Estimated by a model fitted to DFT

α-quartz GeO2 (space group P3121), I_O substitution next to a V_Ge vacancy by ML-HSE06 (remark: shallow levels aren't counted) => +2/+1 level relative to the VBM 1.36 eV
diamond-cubic Ge (space group Fd-3m), nearest-neighbor pair of a Fe atom at an interstitial site and a Si_Ge substitution by ML-HSE06 (remark: shallow levels aren't counted) => transition level above valence band (+1/0) 0.46 eV
zinc-blende GaAs, Mo-on-Ga substitution as a nearest neighbour of a single Mg atom replacing Ga by ML-estimated HSE06 (remark: shallow levels aren't counted) => transition level above valence band (+1/0) 0.47 eV
α-quartz SiO2 (space group P3221), interstitial K next to interstitial vanadium (V, which isn't a vacancy) by ML-DFT-HSE06 (remark: shallow levels aren't counted) => transition level above valence band (0/-1) 7.38 eV
wurtzite GaN, Ca on Ga's site next to Sr on Ga's site by estimated HSE06 (remark: shallow levels aren't counted) => thermodynamic charge transition level (-1/-2) from the valence band 1.31 eV
hexagonal La2O3 (space group P-3m1), O vacancy in the first coordination shell of P occupying one O site by ML-predicted HSE06 (remark: shallow levels aren't counted) => ε(0/-1) referenced to the valence band edge 4.43 eV
4H-SiC (space group P63mc), V_C vacancy paired with a Cr atom at an interstitial site by estimated HSE06 (remark: shallow levels aren't counted) => location of ε(+2/+1) above the valence band edge 0.9 eV
monoclinic ZrO2, nearest-neighbour configuration of an interstitial Na atom and Sc on the Zr sublattice by surrogate HSE06 (remark: shallow levels aren't counted) => +1/0 charge-state transition energy above the VBM 0.4 eV
wurtzite BeO, interstitial C beside a B atom occupying a Be site by surrogate HSE06 (remark: shallow levels aren't counted) => transition level above valence band (+2/+1) 2.95 eV
molybdenite (MoS2) (space group P63/mmc), 1NN complex of a vacant Mo site with the Al_Mo substitutional defect by ML-estimated HSE06 (remark: shallow levels aren't counted) => transition level above valence band (-1/-2) 0.48 eV
cubic BAs (space group F-43m), Be on B's site next to Li on B's site by ML-predicted HSE06 (remark: shallow levels aren't counted) => 0/-1 level, VBM-referenced 0.28 eV
α-Al2O3, complex of a N_O substitution and Sr substituting for Al by surrogate HSE06 (remark: shallow levels aren't counted) => location of ε(+4/+3) above the valence band edge 0.58 eV
ZrSiO4 (space group I41/amd), In substituting for Zr in the first coordination shell of the Ti-on-Zr substitution by surrogate HSE06 (remark: shallow levels aren't counted) => transition level above valence band (-1/-2) 4.28 eV
orthorhombic Si2N2O, 1NN complex of B on the Si sublattice with substitutional S on the O site by ML-HSE06 (remark: shallow levels aren't counted) => thermodynamic charge transition level (0/-1) from the valence band 2.33 eV
monoclinic HfO2 (space group P21/c), interstitial C next to interstitial vanadium (V, which isn't a vacancy) by surrogate HSE06 (remark: shallow levels aren't counted) => ε(+/0) − E_v 3.41 eV
cubic diamond (C), complex of a Cl atom at an interstitial site and interstitial N by ML-HSE06 (remark: shallow levels aren't counted) => energy of the +1/0 transition above the valence band top 1.52 eV